Estimated by a model fitted to DFT

| formula | space group | case | functional | remark | result |
|---|---|---|---|---|---|
| rutile SnO2 | P42/mnm | As on O's site next to Ba on Sn's site | surrogate HSE06 | shallow levels aren't counted | (+1/-1) level measured from the valence band maximum 2.46 eV |
| wurtzite ZnO | P63mc | F on O's site next to interstitial Mn | estimated HSE06 | - | binding energy evaluated at mid-gap -0.84 eV |
| crystalline InGaZnO4, with Ga and Zn ordered in rows | - | La_Ga-V_O complex | ML-estimated HSE06 | - | binding energy associated with La_Ga(0) + v_O(+2) → La_Ga–v_O(+2) 0.64 eV |
| C | Fd-3m | As on C's site next to interstitial Be | estimated HSE06 | - | stabilization energy of the pair in As_C(0) + Be_i(0) → As_C–Be_i(0) 0.92 eV |
| Y3Al5O12 | - | +2 state of interstitial Ta, garnet | surrogate HSE06 | - | energy barrier for diffusion (excluding formation) 1.29 eV |
| Hf0.5Zr0.5O2 in hafnia's polar orthorhombic form, with Hf and Zr in alternate (001) planes | - | Al on Zr's site next to In on Zr's site | estimated HSE06 | - | binding energy (positive if they attract) (between neutral defects) 1.26 eV |
| β-Ga2O3 | - | Si on O's site next to Y on Ga's site | estimated HSE06 | - | complex binding energy, Si_O(+2) + Y_Ga(0) → Si_O–Y_Ga(+2) 0.16 eV |
| polar orthorhombic HfO2 | Pca21 | zirconium on the hafnium site next to interstitial potassium | ML-estimated HSE06 | - | binding energy (positive if they attract) (between neutral defects) 0.5 eV |
| ZrO2 | - | interstitial Ga atoms, q = +3, tetragonal | ML-r2SCAN | - | migration enthalpy 1.93 eV |
| θ-Al2O3 | - | P_O-Ti_Al pair | ML-predicted HSE06 | - | reaction energy gain for P_O(-1) + Ti_Al(+1) → P_O–Ti_Al(0) 1.46 eV |
| litharge-type SnO | - | As_O-Cl_i complex | ML-estimated HSE06 | - | fixed-charge binding energy for As_O(-1) + Cl_i(+1) + h⁺ → As_O–Cl_i(+1) 0.66 eV |
| rhombohedral LaAlO3 | - | nearest-neighbor pair of substitutional tin on the lanthanum sublattice and lithium in place of one lanthanum atom | surrogate HSE06 | - | energy gain upon Li_La(-2) + Sn_La(-1) → Li_La–Sn_La(-3) 0.04 eV |
| rutile TiO2 | P42/mnm | complex of phosphorus at a titanium site and a titanium atom occupying an oxygen site | ML-estimated HSE06 | shallow levels aren't counted | +3/+1 transition level relative to the CBM (downward) 0.65 eV |
| zinc-blende GaP | - | Be at a site normally held by Ga with N at a site normally held by P as its nearest neighbour | ML-HSE06 | - | pair binding energy for a Fermi level at mid-gap 0.06 eV |
| diamond cubic Si | Fd-3m | 1NN complex of the Co_i defect with a single Au atom replacing Si | ML-predicted HSE06 | - | fixed-charge binding energy (q = -1) 1.36 eV |
| α-quartz SiO2 | - | one P atom in place of a host Si atom next to Cd on the Si sublattice | ML-HSE06 | shallow levels aren't counted | 0/-1 charge-state transition energy above the VBM 2.04 eV |
| 2H-WSe2 | P63/mmc | In at a W site next to the W vacancy | ML-HSE06 | - | pair binding energy at total charge -1 0.97 eV |
| bulk hexagonal BN | - | oxygen at a nitrogen site paired with tin in place of one boron atom | ML-HSE06 | shallow levels aren't counted | ε(+2/+1) referenced to the valence band edge 1.32 eV |
| YF3 | Pnma | Lu migration by the interstitial mechanism, orthorhombic, charge +3 | ML-estimated HSE06 | - | diffusion barrier 2.09 eV |
| bulk 2H-MoS2 | - | Ta on Mo's site next to Ti on Mo's site | ML-estimated HSE06 | - | defect-pair binding energy for Ta_Mo(-1) + Ti_Mo(-1) → Ta_Mo–Ti_Mo(-2) -0.48 eV |
| wurtzite GaN | - | S replacing a N atom beside Cl at a N site | estimated HSE06 | - | fixed-charge binding energy for Cl_N(0) + S_N(+1) → Cl_N–S_N(+1) 0 eV |
| bixbyite Y2O3 | - | Pd(i), q = +1 | ML-predicted r2SCAN | - | kinetic barrier to long-range diffusion 0.86 eV |
| SiC | P63mc | Re_C with a neighbouring V_C carrying total charge +2, 4H | ML-r2SCAN | - | hopping barrier for long-range diffusion 4.75 eV |
| MgO | Fm-3m | Hf at a site normally held by Mg next to an extra F atom between lattice sites | ML-estimated HSE06 | - | binding energy associated with Hf_Mg(0) + F_i(-1) → Hf_Mg–F_i(-1) 0.5 eV |
| Ge-I | - | N on Ge's site next to O on Ge's site | surrogate HSE06 | - | defect-pair binding energy for N_Ge(-1) + O_Ge(0) → N_Ge–O_Ge(-1) 1.88 eV |
| zinc-blende SiGe | - | complex of B in place of one Ge atom and N substituting for Ge, an ordered alloy | estimated HSE06 | shallow levels aren't counted | -1/-2 ionization level above the VBM 1.04 eV |
| bcc Ta | - | vacancy-assisted Cl on Ta sites (with V_Ta) | ML-predicted r2SCAN | - | long-range migration barrier 1.07 eV |
| AlN | - | interstitial Mo atoms in the 0 charge state, wurtzite | surrogate r2SCAN | - | energy barrier for diffusion (excluding formation) 2.3 eV |
| zinc-blende GaAs | F-43m | H at an interstitial site paired with one Zr atom in place of a host Ga atom at nearest-neighbour distance | ML-HSE06 | shallow levels aren't counted | +2/0 transition level relative to the CBM (downward) 0.96 eV |
| β-Si3N4 | - | Y at a Si site beside a S atom occupying a N site | surrogate HSE06 | shallow levels aren't counted | energy of the +2/+1 transition above the valence band top 0.01 eV |
| bixbyite In2O3 | Ia-3 | substitutional Ag on the In sublattice next to C at an O site | ML-predicted HSE06 | - | binding energy, neutral complex from neutral partners 5.68 eV |
| zircon-type ZrSiO4 | - | Be interstitial beside In at a Si site | ML-estimated HSE06 | - | pair binding energy (In_Si(-1) + Be_i(0) → In_Si–Be_i(-1)) 0.45 eV |